crystal & space group & case & method & remark & result \\
\hline
Se₄₂P₃₆S₂₂ glass & - & - & ML-r2SCAN+rVV10 & a learned potential made the glass & formation energy -0.03 eV atom⁻¹ \\
cubic In3 Se4 Ta1 & I4̄3m & - & ML-r2SCAN+rVV10 & - & bulk modulus K 24.0 GPa \\
amorphous Sn59In20Zr12Si9 oxide & - & - & ML-r2SCAN with HSE06's shift & a learned potential made the glass; this method failed a lab check & predicted Tauc optical gap 2.84 eV \\
monoclinic Br5 Cl1 Gd2 & Pm & - & ML-r2SCAN+rVV10 & - & enthalpy of formation -2.22 eV atom⁻¹ \\
orthorhombic Ag9 Al2 Ba3 & Immm & - & ML-r²SCAN & - & unscreened plasma frequency 3.42 eV \\
MgCaZr6Au8Cd8 & P3 & - & ML-r²SCAN & - & enthalpy of formation -0.49 eV atom⁻¹ \\
tetragonal Au2 Ta3 & I4/mmm & - & ML-r²SCAN & - & enthalpy of formation -0.15 eV atom⁻¹ \\
Pt(001)/Y₂Si₂O₇(111) & - & - & ML-r2SCAN+rVV10 with HSE06 band edges & - & Ec − EF at the interface 3.26 eV \\
Pd₃Pb on top of SiGe(001) & - & - & ML-r²SCAN & - & interface energy E_int -0.45 J/m^2 \\
cubic silica & P2₁3 & interstitial O & an ML model of the study of a defect (r2SCAN, against HSE06's band edges) & further charges may be stable & defect formation energy for a midgap Fermi level, minimized over the allowed atomic chemical potentials 3.20 eV \\
tetragonal Al1 Au1 Co1(001) surface & P4/nmm & - & ML-r²SCAN & - & WF 4.76 eV \\
FeSe₂(101) on a TiO₂(110) (P4₂/mnm) substrate, coincidence cell 2 & - & - & ML-r2SCAN+rVV10 & this method failed a lab check & work of separation 0.48 J/m^2 \\